# Properties predicted by machine learning for possibly hypothetical materials (not calculations)

1. MnFeTi4 [No. 123], (001) surface plane: an ML model of the study of adsorption in HSE06+D4 (starting from r2SCAN's structures) CO adsorption energy (HSE06+D4) -3.9 eV
2. Ni3Cu [No. 139]: ML-r2SCAN shear modulus of elasticity 88 GPa
3. Ga2AsP(001)–TiB2 interface: ML-r2SCAN specific interfacial energy 2.1 J m-2
4. ScZrCu2 [No. 123], (203) surface plane: ML-r2SCAN adsorption energy of OH calculated with the r²SCAN functional -2.5 eV
5. Ta3Bi13H4 [No. 51]: ML-r2SCAN estimated band-gap energy 0.0 eV
6. a-Ge0.9La0.1O1.95/GaN: ML-r2SCAN with hybrid band edges (remark: a learned potential made the glass; this method failed a lab check) CBM of Ge0.9La0.1O1.95 relative to GaN 1.0 eV
7. film of Mn3Mo on a-Al2O3: ML-r2SCAN (remark: a learned potential made the glass) unrelaxed Wad 2.2 J m-2
8. Ca2LaVO6 [No. 7], at 300 K: ML-r2SCAN lattice thermal conductivity κl in the absence of isotopic disorder 1.7 W m⁻¹ K⁻¹